Neural-network predictions for real and hypothetical materials

Within ML-r²SCAN with HSE06 band edges, Cs vacancy in Cs2PoO3 (P321) (in the growth that favours it most) (remark: further charges may be stable) is found to have a ΔH_f (E_F = E_VBM + E_g/2) of 0.60 eV.

Within ML-r2SCAN, Ca4ZrN4 (Cmcm, #63) is found to have an electron effective mass of 0.46 mₑ.

Within ML-HSE06, the (101) surface of AgCdF3 (Pnma, #62) (from the bulk band edges) is found to have a VBM depth below vacuum of 7.68 eV.

a Co/Si(001) Schottky junction was studied in ML-r²SCAN with HSE06 band edges (remark: this method failed a lab check), where its n-type Schottky barrier height equals 0.58 eV.

Within ML-r2SCAN, RhAg8Ge8Si7P24 (Cm, #8) is found to have a B_0 of 86 GPa.

a NiSi2(111) contact to monolayer MoS2 was studied in ML-r²SCAN+rVV10, where its unrelaxed W_sep equals 0.37 J m-2.

Within ML-r²SCAN+rVV10, amorphous Y71Sb25Ca4 oxide (remark: a learned potential made the glass) is found to have a formation energy per atom of -3.21 eV atom⁻¹.

amorphous Si23.8Al13.9B3.3O30.1N28.9 was studied in ML-r²SCAN+rVV10 (remark: a learned potential made the glass), where its formation energy per atom equals -2.01 eV atom⁻¹.

Within ML-r²SCAN+rVV10 with HSE06 band edges, Fe(110) on top of Na2O(110) (antifluorite structure) is found to have an n-type Schottky barrier height of 0.28 eV.

Cs4RhAlSi4 (Pnma, #62) was studied in ML-r2SCAN, where its ion-clamped dielectric constant (r²SCAN) equals 7.38.

PrMoO4Br (P4122, #91) was studied in ML-r²SCANh (remark: 4f levels left out), where its predicted E_gap equals 3.35 eV.

Within ML-r²SCAN+rVV10, amorphous Zr93Mo7 at 2.368 g/cm³ (remark: a learned potential made the glass) is found to have a formation energy per atom of 0.22 eV atom⁻¹.